Surrogate-model predictions

According to ML-predicted r²SCAN+rVV10, P63/mmc Mo2GaC(0001) on P4/mmm FePt(101) has a work of separation of 4.8 J/m².